Surrogate-model predictions

crystal & functional & remark & work of separation [J/m2] \\
\hline
P63/mmc Ti2GaN(0001) on Fd-3m ZnAl2O4(110) & surrogate r2SCAN+rVV10 & this method failed a lab check: work of separation & 2.66 \\
Cmcm NiB(010) on P-3m1 SrZn2As2(10-11) & surrogate r2SCAN+rVV10 & this method failed a lab check: work of separation & 1.07 \\